Approximate values: calculated results with some random noise added.

The migration barrier (within the (0 0 1) plane) that approximate hybrid DFT (HSE06) assigns to Ni migration by the interstitial mechanism in AlN (P63mc, wurtzite, charge +2, unpaired electrons: 2) is 1.6 eV.
We consider titanium diffusing interstitially in wurtzite gallium mononitride (triply positive, unpaired electrons: 1), for which the approximate DFT (r2SCAN) migration barrier (within the (0 0 1) plane) is 1.88 eV.
The predicted migration barrier (in all three dimensions) for indium diffusing interstitially in rocksalt magnesium monoxide (singly positive), using approximate hybrid DFT (HSE06), is about 1.4 eV.
Note that the approximate DFT (r2SCAN) migration barrier (in all three dimensions) for sulfur diffusing interstitially in rocksalt magnesium monoxide (net charge 0) is 0.79 eV.
For lithium diffusing interstitially in diamond-cubic carbon (singly positive), the approximate DFT (r2SCAN) migration barrier (in all three dimensions) is 1.78 eV.
Going by approximate hybrid DFT (HSE06), the migration barrier (within the (0 0 1) plane) for zirconium diffusing interstitially in hexagonal boron nitride (doubly positive, unpaired electrons: 2) should be 1.16 eV.
As for platinum diffusing interstitially in wurtzite beryllium monoxide (net charge 0), the migration barrier (within the (0 0 1) plane) with approximate DFT (r2SCAN) comes out at about 1.05 eV.
What does approximate DFT (r2SCAN) give for the migration barrier (along [0 1 0]) of phosphorus diffusing interstitially in β-gallium sesquioxide (triply positive)? about 2.4 eV.
For lanthanum diffusing interstitially in 4H-carborundum (triply positive), approximate hybrid DFT (HSE06) gives the migration barrier (within the (0 0 1) plane) as 2.95 eV.
